In place of calculations or measurements, all entries below give a machine-learned model's estimate of what the named method would yield. Some random noise has been added.

Evaluating the Eb (energy released on pairing) for neutral pair from neutral constituents for F on Ge's site next to vanadium on Si's site in zinc-blende SiGe (F-43m, an ordered alloy) with ML-HSE06 gives 2.67 eV.
Estimated interstitial trapping energy for the defect in α-germanium made by adding the Ni_i defect to a single As3V defect (remark: all defects neutral) (ML-HSE06): about 2.7 eV.
Note that the ML-HSE06 interstitial trapping energy for an interstitial Pt atom held at the vacancy-dopant cluster Te3V in diamond-cubic Ge (Fd-3m) (remark: all defects neutral) is 1.7 eV.
What does ML-HSE06 give for the total binding energy (fully separated minus clustered, neutral charge states throughout) of the CZn2V complex in Si? 3.8 eV.
Property: sequential binding energy (energy with which the preformed neutral cluster holds one further neutral interstitial); system: a vacancy with one B on neighbouring lattice sites in diamond cubic Si (Fd-3m, cubic) with the Na interstitial attached; ML-HSE06 value: 2.95 eV.
For the pairing energy for neutral defects (positive = bound) for the complex formed by substitutional Cr and a monovacancy (Cr_Si–Va_Si) in Si, the ML-HSE06 value is 2.0 eV.
We consider the complex formed when one Cu atom in an interstitial position joins a dopant-vacancy complex of composition SnV in diamond-cubic Ge (Fd-3m) (remark: all defects neutral), for which the ML-HSE06 binding energy of the added interstitial is 2.9 eV.
The predicted binding energy (positive if they attract) (between neutral defects) for Sb on Si's site next to interstitial Hf in zinc-blende SiGe (F-43m, an ordered alloy), using ML-HSE06, is 0.36 eV.
Note on the Cu-Nb pair (Cu$_\text{Ge}$–Nb$_\text{Ge}$) in zinc-blende SiGe (an ordered alloy): pair binding energy for neutral defects (energy released on pairing) with ML-HSE06 is 1.1 eV.
According to ML-HSE06, the neutral-interstitial binding energy for Zn at an interstitial site added to the B2V complex in diamond-cubic germanium (Fd-3m) equals 4.7 eV.
Going by ML-HSE06, the interstitial-to-cluster binding energy for an interstitial O atom trapped by the Ge3V cluster in diamond cubic Si (Fd-3m, No. 227) (remark: all defects neutral) should be 1.7 eV.
The value we adopt for the ML-HSE06 trap binding energy (last interstitial only, all species neutral, positive if trapped) of an interstitial Hf atom bound to a monovacancy with three Mg substituted in its first shell in diamond cubic Si (Fd-3m) is 1.83 eV.
The ML-HSE06 functional places the sequential binding energy (energy with which the preformed neutral cluster holds one further neutral interstitial) for a vacant site bordered by four Sn in substitutional positions in Ge with the S_i defect attached at 2.6 eV.
The predicted sequential binding energy (energy with which the preformed neutral cluster holds one further neutral interstitial) for Ge (germanium) containing an extra Pt atom between lattice sites attached to a vacant site bordered by four Si in substitutional positions, using ML-HSE06, is about 4.9 eV.
This section concerns a pair made of a substitutional La atom and a substitutional Sb atom (La_{Ge}–Sb_{Ge}) in α-germanium, whose association energy for neutral pair from neutral constituents (> 0 is attractive) in ML-HSE06 is about 1.46 eV.
Property: binding energy (positive if they attract) (between neutral defects); system: an Al atom occupying a Si lattice site complexed with a Nb atom occupying a Ge lattice site in zinc-blende Si₀.₅Ge₀.₅ (chemically ordered alloy); ML-HSE06 value: 0.64 eV.
At the ML-HSE06 level, the association energy (neutral defects, > 0 is attractive) for the (Co_{Ge} + Mnᵢ) complex in zinc-blende Si₀.₅Ge₀.₅ (F-43m, cubic, modeled as an ordered alloy) is about 2.37 eV.
Entry for F on Ge's site next to Zr on Si's site in zinc-blende SiGe (F-43m, an ordered alloy): ML-HSE06 binding energy (positive if they attract) (between neutral defects) = 2.9 eV.
